Machine-learning estimates, not calculations

Within ML-r2SCAN+rVV10, the CuSbS2(001) (Pnma)/ZnGa2Te4(100) (I-4) interface is found to have an ideal work of separation (W_sep) of 0.31 J/m².

Within ML-r2SCAN+rVV10, the Ni2Si(100) (Pnma)/Hf2N2S(01-11) (P-3m1) interface (remark: this method failed a lab check: work of separation) is found to have an ideal work of separation (W_sep) of 2.15 J/m².

Within ML-r2SCAN+rVV10, Fm-3m PrH2(111) on P-3m1 CaMg2Bi2(0001) (remark: this method failed a lab check: work of separation) is found to have an ideal work of separation (W_sep) of 0.87 J/m².

Within ML-r2SCAN+rVV10, P41212 SiO2(100) on I4/mmm Li2CN2(101) is found to have an ideal work of separation (W_sep) of 1.37 J/m².

Within ML-r2SCAN+rVV10, the In(101) (I4/mmm)/Ga4GeO8(20-1) (C2/m) interface (remark: this method failed a lab check: work of separation) is found to have an ideal work of separation (W_sep) of 0.62 J/m².

Fm-3m Al(100) on Cmcm ScSi(111) was studied in ML-r2SCAN+rVV10, where its ideal work of separation (W_sep) equals 1.91 J/m².

the Lu(10-11) (P63/mmc)/Ag2F(01-11) (P-3m1) interface was studied in ML-r2SCAN+rVV10, where its ideal work of separation (W_sep) equals 4.36 J/m².

the Ni(111)/Ta2O5(111) (B-type pentoxide type) interface was studied in ML-r2SCAN+rVV10 (remark: this method failed a lab check: a work of adhesion's change between two substrates), where its separation work equals 1.22 J/m².

Within ML-r2SCAN+rVV10, the LiBr(100) (Fm-3m)/MgTe(11-20) (P63mc) interface is found to have an ideal work of separation (W_sep) of 0.22 J/m².

Within ML-r2SCAN+rVV10, the BP(110) (F-43m)/BaSrTi2O6(100) (I4mm) [perovskite (110)] interface is found to have an ideal work of separation (W_sep) of 1.71 J/m².

Within ML-r2SCAN+rVV10, the Sr(111)/Li2O(110) (antifluorite type) interface (remark: this method failed a lab check: a work of adhesion's change between two substrates) is found to have a separation work of 0.55 J/m².

Within ML-r2SCAN+rVV10, Pm-3m HoTl(111) on P4/mmm CoPt(001) is found to have an ideal work of separation (W_sep) of 3.71 J/m².